Neither calculated nor measured, every value below is a machine-learned model's estimate of what the named method would find. Some random noise has been added.

As for a complex of a single Na interstitial and F substituting for C at nearest-neighbour separation in C (remark: all defects neutral), the defect-pair binding energy with ML-predicted HSE06 comes out at 6.04 eV.
The ML-predicted HSE06 functional places the binding energy (energy released when two neutral defects form a neutral pair) for an extra F atom on the monolayer immediately neighbouring an extra Cr atom on the monolayer in monolayer MoS2 at 4.5 eV.
The ML-predicted HSE06 value of the pairwise binding energy for the 1NN complex of C at a site normally held by O with a vacancy left by a missing O atom in ZnO (remark: all defects neutral) is 0.7 eV.
Next is a complex of an interstitial Cu atom and Cu substituting for In at nearest-neighbour separation in InP, where ML-predicted HSE06 puts the neutral-state binding energy at 1.2 eV.
Entry for a pair of adjacent defects in anatase TiO2 comprising F at an interstitial site and an interstitial Cu atom: ML-predicted HSE06 binding energy (drop in energy from two distant neutral defects to one neutral pair) = about 2.8 eV.
As for anatase TiO2 with H on the O sublattice sitting right next to interstitial H, the neutral-pair binding energy (positive when the pair is more stable than its separate neutral parts) with ML-predicted HSE06 comes out at 1.7 eV.
